About these data: all values are estimated by a machine-learned model of the named method and are neither calculated nor measured. Some random noise has been added.

The ML-predicted r2SCAN+rVV10 data give the relaxed interfacial work of separation for NiAl(110) bonded to orthorhombic perovskite-type LaScO3(100) with a sheet density of 7.7e14 S atoms per cm² in between (remark: this method failed a lab check: a work of adhesion's change between two substrates) as 0.8 J/m².
The short answer is that the ML-predicted r2SCAN interfacial work of separation (both surfaces relaxed, impurity retained by the one that binds it more strongly) for RuAl(110) in contact with NbB(111) (CrB structure) across an interface containing H at a coverage of 0.40 ML (remark: not checked against measurements) is about 2.80 J/m2.
According to ML-predicted r2SCAN, the interfacial work of separation (both surfaces relaxed, impurity retained by the one that binds it more strongly) for the interface between Ag(111) and β-YF3-type YF3(111) containing 4.2e14 Al atoms per square centimetre (remark: not checked against measurements) equals about 0.67 J/m2.
According to ML-predicted r2SCAN+rVV10, the impurity-modified work of separation for Al3Sc(111) on C49-type TiSi2(001) with S at a dose of 4.2e14 cm^-2 trapped beneath the film (remark: this method has passed no lab check, and failed one on pairs that react) equals about 1.0 J/m2.
ML-predicted r2SCAN+rVV10 predicts the work of separation (relaxed separated slabs minus the joined interface, per unit area, with the impurity on its preferred side) for an interface holding C at an areal density of 5.5 nm^-2 between Pd(001) and tetragonal zirconia-type ZrO2(101) (remark: this method failed a lab check: a work of adhesion's change between two substrates) to be 0.9 J/m².
The ML-predicted r2SCAN+rVV10 result for the relaxed adhesion energy (work per area to split the interface, minimized over which surface keeps the impurity) of the Ni(111)/BaF2(111) (fluorite structure) interface with an amount of O equivalent to 1/3 ML (remark: this method failed a lab check: a work of adhesion's change between two substrates) is 0.5 J/m².
If ML-predicted r2SCAN is used for Ni(001)/β-gallia-type Ga2O3(010) with a sheet density of 6.5e14 N atoms per cm² between film and substrate (remark: not checked against measurements), the resulting relaxed work of adhesion is about 0.9 J/m2.
For Pt(001) on SrMoO4(112) (scheelite structure) with C at a dose of 1.2e15 cm^-2 between them (remark: not checked against measurements), we find the ML-predicted r2SCAN relaxed adhesion energy (work per area to split the interface, minimized over which surface keeps the impurity) to be 0.14 J/m2.
ML-predicted r2SCAN predicts the relaxed work of separation for the Rh(001)-on-PtCoO2(01-12) (delafossite structure) interface carrying C at a coverage of 0.42 ML (remark: not checked against measurements) to be 1.2 J/m².
For an overlayer of Ni(001) on HfO2(-111) (baddeleyite structure) with a sheet density of 5.7e14 H atoms per cm² at the buried interface (remark: this method failed a lab check: a work of adhesion's change between two substrates), the work of separation (relaxed, with the impurity staying on whichever surface gives the lower energy) at the ML-predicted r2SCAN+rVV10 level of theory is 1.5 J/m².
For the Au(001)/bixbyite-type Sc2O3(110) interface with O impurities at 1.3e15 cm⁻² (remark: not checked against measurements), we find the ML-predicted r2SCAN relaxed adhesion energy (work per area to split the interface, minimized over which surface keeps the impurity) to be 0.7 J/m2.
Estimated impurity-modified work of separation for the Co(0001)-on-WSi2(001) (molybdenum disilicide structure) interface carrying 1.3e15 atoms/cm² of Cl (remark: this method has passed no lab check, and failed one on pairs that react) (ML-predicted r2SCAN+rVV10): about 2.24 J/m².
Question: For the Ag(111)/IrO2(110) (rutile structure) boundary decorated with O at a coverage of 0.89 ML (remark: this method has passed no lab check, and failed one on pairs that react), what is the relaxed separation work (lower of the values for leaving the impurity on the film or on the substrate) in ML-predicted r2SCAN+rVV10? Answer: about 2.5 J/m².
